Surrogate-model predictions

compound & functional & remark & result \\
\hline
CuPd (110)/BaO (001) & ML-predicted r2SCAN+rVV10 & this method failed a lab check: a work of adhesion's change between two substrates & interfacial cleavage energy 1 J/m2 \\
Pm$\bar{3}$m PdCu$_3$ (111) with a Pm$\bar{3}$m TbMg (100) overlayer & ML-predicted r2SCAN+rVV10 & - & work of separation (WoS) 3 J/m2 \\
Pm-3m Ni3Ge(110) on Pbca HfO2(010) & ML-predicted r2SCAN+rVV10 & this method failed a lab check: work of separation & work of separation (WoS) 2 J/m2 \\
F$\bar{4}$3m VFeSb (110) with a Fm$\bar{3}$m Au (100) overlayer & ML-predicted r2SCAN+rVV10 & this method failed a lab check: work of separation & work of separation (WoS) 2.7 J/m2 \\
I4/mmm Sr2ZnN2(001) on I41/a CaMoO4(001) & ML-predicted r2SCAN+rVV10 & - & work of separation (WoS) 0.9 J/m2 \\
P$\bar{6}$m2 WC (10$\bar{1}$1) with an Im$\bar{3}$m V (110) overlayer & ML-predicted r2SCAN+rVV10 & - & work of separation (WoS) 5.4 J/m2 \\
Pm$\bar{3}$n Nb$_3$Au (111) with a R$\bar{3}$m Bi$_4$Se$_3$ (0001) overlayer & ML-predicted r2SCAN+rVV10 & - & work of separation (WoS) 2.8 J/m2 \\
F$\bar{4}$3m BeTe (110) with a Pnnm CrB$_4$ (100) overlayer & ML-predicted r2SCAN+rVV10 & this method failed a lab check: work of separation & work of separation (WoS) 1.9 J/m2 \\
P6$_3$mc BeO (0001)B with a Fm$\bar{3}$m Pt (100) overlayer & ML-predicted r2SCAN+rVV10 & this method failed a lab check: work of separation & work of separation (WoS) 1.2 J/m2 \\
Fm$\bar{3}$m Mg$_2$Si (111) with a Fm$\bar{3}$m ZrB$_{12}$ (100) overlayer & ML-predicted r2SCAN+rVV10 & this method failed a lab check: work of separation & work of separation (WoS) 2.1 J/m2 \\
Pm$\bar{3}$m RbGeI$_3$ (100) with a Fm$\bar{3}$m Fe$_3$Al (100) overlayer & ML-predicted r2SCAN+rVV10 & this method failed a lab check: work of separation & work of separation (WoS) 1.2 J/m2 \\
P$\bar{4}$2$_1$m BaSe$_3$ (001) with a P4$_3$2$_1$2 SiO$_2$ (001) overlayer & ML-predicted r2SCAN+rVV10 & - & work of separation (WoS) 1.9 J/m2 \\
Immm Rb$_2$PtS$_2$ (001) with a Pm$\bar{3}$m HoMg (110) overlayer & ML-predicted r2SCAN+rVV10 & this method failed a lab check: work of separation & work of separation (WoS) 0.5 J/m2 \\
P6$_3$/mmc Ru (0001) with a Pbam Ti$_9$Se$_2$ (010) overlayer & ML-predicted r2SCAN+rVV10 & - & work of separation (WoS) 3.5 J/m2 \\
Tl (0001)/Ta-terminated tungsten carbide-type TaN (0001) & ML-predicted r2SCAN+rVV10 & this method has passed no lab check, and failed one on pairs that react & interfacial cleavage energy 2.5 J/m2 \\
P6$_3$/mmc Ti$_3$Al (20$\bar{2}$1) with an I4/mmm Pt$_2$Si (112) overlayer & ML-predicted r2SCAN+rVV10 & - & work of separation (WoS) 4 J/m2 \\